ML-r2SCAN+rVV10 with HSE06 band edges predicts that a film of Sn(100) on rutile-type SnO2(101) has a Schottky barrier to the conduction band of -0.24 eV.

ML-r2SCAN+rVV10 with HSE06 band edges gives a film of Pt(111) on TiO2(001) (brookite type) a Schottky barrier to the conduction band of 1.17 eV.

ML-r2SCAN+rVV10 with HSE06 band edges gives a film of Tl(0001) on scheelite-type PbWO4(101) a Schottky barrier to the conduction band of 1.55 eV.

ML-r2SCAN+rVV10 with HSE06 band edges predicts that Pb(111) on ZnGa2O4(001) (spinel structure) has a Schottky barrier to the conduction band of 0.74 eV.

ML-r2SCAN+rVV10 with HSE06 band edges predicts that a film of Ir(111) on cubic perovskite-type KMgF3(110) has a Schottky barrier to the conduction band of 4.09 eV.

ML-r2SCAN+rVV10 with HSE06 band edges predicts that a film of Cr(110) on rutile-type ZnF2(110) has a Schottky barrier to the conduction band of 1.46 eV.

ML-r2SCAN+rVV10 with HSE06 band edges gives a film of Ba(110) on K-terminated cubic perovskite-type KMgF3(001) a Schottky barrier to the conduction band of 1.89 eV.

ML-r2SCAN+rVV10 with HSE06 band edges predicts that a film of Au(111) on paratellurite-type TeO2(100) has a Schottky barrier to the conduction band of 2.22 eV.

ML-r2SCAN+rVV10 with HSE06 band edges predicts that a film of Rh(111) on SiC(11−20) (4H type) has a Schottky barrier to the conduction band of 1.76 eV.

ML-r2SCAN+rVV10 with HSE06 band edges gives a film of NiAl(110) on rutile-type ZnF2(110) a Schottky barrier to the conduction band of 1.21 eV.

ML-r2SCAN+rVV10 with HSE06 band edges predicts that Cu(111) on SiO2(001) (α-cristobalite structure) has a Schottky barrier to the conduction band of 3.45 eV.

ML-r2SCAN+rVV10 with HSE06 band edges predicts that a film of Sb(0001) on berlinite-type GaPO4(01−12) has a Schottky barrier to the conduction band of 2.20 eV.

ML-r2SCAN+rVV10 with HSE06 band edges predicts that Rh(001) on LiGaO2(010) (β-NaFeO2 structure) has a Schottky barrier to the conduction band of 1.86 eV.

ML-r2SCAN+rVV10 with HSE06 band edges predicts that Au(111) on SnO(001) (litharge structure) has a Schottky barrier to the conduction band of -0.30 eV.

ML-r2SCAN+rVV10 with HSE06 band edges predicts that Ce(001) on C(111) (diamond structure) has a Schottky barrier to the conduction band of 3.83 eV.

ML-r2SCAN+rVV10 with HSE06 band edges predicts that Na(110) on Li2O(110) (antifluorite structure) has a Schottky barrier to the conduction band of 2.68 eV.

ML-r2SCAN+rVV10 with HSE06 band edges gives a film of Bi(0001) on scheelite-type LiYF4(101) a Schottky barrier to the conduction band of 4.20 eV.

ML-r2SCAN+rVV10 with HSE06 band edges predicts that Pd(001) on AlPO4(10−12) (berlinite structure) has a Schottky barrier to the conduction band of 3.34 eV.

ML-r2SCAN+rVV10 with HSE06 band edges gives a film of Pb(111) on β-YF3-type YF3(111) a Schottky barrier to the conduction band of 4.00 eV.

ML-r2SCAN+rVV10 with HSE06 band edges predicts that Mg(0001) on ZrSiO4(101) (zircon structure) has a Schottky barrier to the conduction band of 1.73 eV.

ML-r2SCAN+rVV10 with HSE06 band edges predicts that a film of Al3Sc(111) on Zr-terminated orthorhombic perovskite-type CaZrO3(010) has a Schottky barrier to the conduction band of 1.63 eV.

ML-r2SCAN+rVV10 with HSE06 band edges predicts that a film of Bi(0001) on In2O3(0001) (corundum type) has a Schottky barrier to the conduction band of -0.01 eV.

ML-r2SCAN+rVV10 with HSE06 band edges predicts that a film of Cu3Au(111) on fluorite-type CeO2(111) has a Schottky barrier to the conduction band of 0.82 eV.

ML-r2SCAN+rVV10 with HSE06 band edges gives a film of Ag(001) on monazite-type LaPO4(001) a Schottky barrier to the conduction band of 3.07 eV.